Machine-learning estimates (not first-principles results)

Task: estimate the ML-r²SCAN result for the Zr6CrTe2 (10-10) surface [P-62m].
Answer: E_vac − EF 3.49 eV

Q: What does ML-r²SCAN give for the CsCl-type ScAu (110) surface?
A: The E_vac − EF is 3.66 eV.

Task: estimate the ML-r²SCAN result for the LiMn4C3 (111) surface [P4/mmm].
Answer: E_vac − EF 4.00 eV

Task: estimate the ML-r²SCAN result for the FeHfAl2 (301) surface [I4/mmm].
Answer: E_vac − EF 4.21 eV

Task: estimate the ML-GGA-PBEsol result for the AuPt5In (601) surface [C2/m].
Answer: E_vac − EF 5.35 eV

Task: estimate the ML-r²SCAN result for the PrRu2Ge2 (110) surface [Fddd].
Answer: E_vac − EF 4.12 eV

Task: estimate the ML-r²SCAN result for the Y3Ir (031) surface [Pnma].
Answer: E_vac − EF 3.18 eV

Task: estimate the ML-r²SCAN result for the Zr2CN (110) surface [P4/mmm].
Answer: E_vac − EF 2.81 eV

Task: estimate the ML-r2SCAN+rVV10 result for the ZnAl6Si2 (001) surface [C2/m].
Answer: E_vac − EF 4.33 eV

Task: estimate the ML-r²SCAN result for the Fe3Co4Si (001) surface [I4/mmm].
Answer: E_vac − EF 4.26 eV

Q: What does ML-r²SCAN give for the WZr2Si (310) surface [P4_2/n]?
A: The E_vac − EF is 3.71 eV.

Q: What does ML-r2SCAN+rVV10 give for the Ti3Ta2Ge3 (11-22) surface [P6_3/mcm]?
A: The E_vac − EF is 4.16 eV.

Q: What does ML-r²SCAN give for the AgAu4Sn (001) surface [I4_1/a]?
A: The E_vac − EF is 4.69 eV.

Q: What does ML-r²SCAN give for the Th4ZrC4 (101) surface [I4/m]?
A: The E_vac − EF is 2.63 eV.

Q: What does ML-LDA give for the Li2Pt3Si (01-15) surface [R-3m]?
A: The E_vac − EF is 4.70 eV.

Q: What does ML-r²SCAN give for the Rh3Ag (110) surface [I4_1/amd]?
A: The E_vac − EF is 4.64 eV.

Q: What does ML-r²SCAN give for the V3FePt2 (112) surface [P4/mmm]?
A: The E_vac − EF is 4.28 eV.

Q: What does ML-LDA give for the Ca2C (10-14) surface [R-3m]?
A: The E_vac − EF is 2.80 eV.

Task: estimate the ML-r²SCAN result for the Zr12Cu3Si20Ni32W6 (100) surface [C2/m].
Answer: E_vac − EF 4.45 eV

Q: What does ML-r²SCAN give for the Ag2Au5Zn3 (110) surface [C2/c]?
A: The E_vac − EF is 4.60 eV.

Q: What does ML-r²SCAN give for the DyNi4B (11-22) surface [P6/mmm]?
A: The E_vac − EF is 4.06 eV.

Q: What does ML-GGA-PBEsol give for the SrNiZnGe2 (116) surface [I-4m2]?
A: The E_vac − EF is 3.70 eV.

Task: estimate the ML-r²SCAN result for the AlV8N9 (11-24) surface [P6_3/mmc].
Answer: E_vac − EF 4.01 eV

Task: estimate the ML-r²SCAN result for the Ca2RhSi (011) surface [Cmcm].
Answer: E_vac − EF 2.70 eV